These calculated values have been blurred a little, so none is exact.

The approximate HSE06 value of the energy to transfer the dopant from the AlAs interior to the interface for Se substituting for As at the AlAs/GaAs(001) heterointerface (1.56×10¹⁴ cm⁻²) is 0.03 eV.
The approximate r²SCAN prediction for the energy to transfer the dopant from the In0.5Al0.5As interior to the interface of an interfacial Sc impurity occupying the Al, Ga or In site in the In0.5Al0.5As-on-In0.5Ga0.5As(001) heterostructure (1.44×10¹⁴ cm⁻²) is -0.09 eV.
The approximate r²SCAN value of the energy to transfer the dopant from the InP interior to the interface for S substituting for As or P at the In0.5Al0.5As/InP(001) interface (0.72×10¹⁴ cm⁻²) is -0.01 eV.
For Sc in place of Al or Ga at the interface of AlN on GaN(0001) (0.71×10¹⁴ per cm²), the energy to transfer the dopant from the AlN interior to the interface at the approximate r²SCAN level of theory is about 0.0 eV.
The table lists the approximate HSE06 energy to transfer the dopant from the Si0.25Ge0.75 interior to the interface for P substituting for Ge or Si at the interface of Ge grown on Si0.25Ge0.75(001) (1.59×10¹⁴ cm⁻²) (remark: the alloy is an ordered stand-in) as 0.01 eV.
For reference, the approximate r²SCAN interface segregation energy E_seg with respect to bulk Ge for interstitial Cu at the Ge/Si(001) interface (1.69×10¹⁴ cm⁻²) (remark: another sort of site lies lower) is -0.49 eV.
Within the approximate r²SCAN approximation, the energy to transfer the dopant from the In0.5Ga0.5P interior to the interface for N substituting for P at the In0.5Al0.5P/In0.5Ga0.5P(001) heterointerface (0.78×10¹⁴ cm⁻²) takes the value about -0.7 eV.
The interface segregation energy E_seg with respect to bulk Si for substitutional Tl on the Si site at the GaP/Si(001) interface (0.84×10¹⁴ cm⁻²), according to approximate r²SCAN, is about -0.66 eV.
The entry for Se in place of As at the interface of Al0.5Ga0.5As on GaAs(001) (0.78×10¹⁴ per cm²) records the approximate r²SCAN energy to transfer the dopant from the GaAs interior to the interface as -0.03 eV.
Within the approximate r²SCAN approximation, the energy to transfer the dopant from the Si0.5Ge0.5 interior to the interface for S in place of Ge or Si at the interface of Si0.5Ge0.5 on Si(001) (0.84×10¹⁴ per cm²) (remark: the alloy is an ordered stand-in) takes the value -0.06 eV.
According to approximate HSE06, the interface segregation energy E_seg with respect to bulk Si for the Si0.75Ge0.25/Si(110) heterojunction with In on an interfacial Ge or Si site (1.19×10¹⁴ cm⁻²) (remark: the alloy is an ordered stand-in) equals -0.14 eV.
The energy to transfer the dopant from the AlN interior to the interface for O substituting for N at the AlN/GaN(0001) heterointerface (0.71×10¹⁴ cm⁻²), according to approximate r²SCAN, is about 0.0 eV.
Approximate HSE06 energy to transfer the dopant from the In0.5Ga0.5P interior to the interface for As substituting for P at the In0.5Al0.5P/In0.5Ga0.5P(001) heterointerface (1.55×10¹⁴ cm⁻²): about -0.04 eV.
As for substitutional As on the Si site at the GaP/Si(001) interface (0.84×10¹⁴ cm⁻²), the interface segregation energy E_seg with respect to bulk Si with approximate r²SCAN comes out at -0.14 eV.
